hexagonal Mg (0001)/rhombohedral As (0001) interface / ML-r2SCAN+rVV10 (remark: this method failed a lab check) / work of interfacial separation 0.69 J m-2
orthorhombic IrGe (011)/rhombohedral NaScO2 (0001) interface / ML-r2SCAN+rVV10 (remark: this method failed a lab check) / work of interfacial separation 0.70 J m-2
cubic CuCl (110)/cubic BaSnO3 (110) interface / ML-r2SCAN+rVV10 (remark: this method failed a lab check) / work of interfacial separation 1.03 J m-2
orthorhombic YGe3 (010)/cubic LaP (100) interface / ML-r2SCAN+rVV10 (remark: this method failed a lab check) / work of interfacial separation 1.49 J m-2
hexagonal Zn (0001)/pyrite-type PdAs2 (100) interface / ML-r2SCAN+rVV10 (remark: this method failed a lab check) / work of interfacial separation 1.22 J m-2
Pm-3n Nb3Au(100) on Pnnm Ti2Se(010) / ML-r2SCAN+rVV10 (remark: this method failed a lab check) / work of interfacial separation 3.59 J m-2
hexagonal LaGa2 (0001)/cubic C (100) interface / ML-r2SCAN+rVV10 (remark: this method failed a lab check) / work of interfacial separation 3.87 J m-2
hexagonal Pm (0001)/tetragonal YSi2 (103) interface / ML-r2SCAN+rVV10 (remark: this method failed a lab check) / work of interfacial separation 2.41 J m-2
tetragonal YB4 (100)/hexagonal Yb3Si5 (10-10) interface / ML-r2SCAN+rVV10 (remark: this method failed a lab check) / work of interfacial separation 2.58 J m-2
rock-salt KF (100)/orthorhombic YAlO3 (100) interface / ML-r2SCAN+rVV10 (remark: this method failed a lab check) / work of interfacial separation 0.75 J m-2
orthorhombic NiSi (001)/orthorhombic PtGeSe (010) interface / ML-r2SCAN+rVV10 (remark: this method failed a lab check) / work of interfacial separation 1.68 J m-2
CsCl-type TmTl (111)/monoclinic Zn2V2O7 (021) interface / ML-r2SCAN+rVV10 (remark: this method failed a lab check) / work of interfacial separation 3.08 J m-2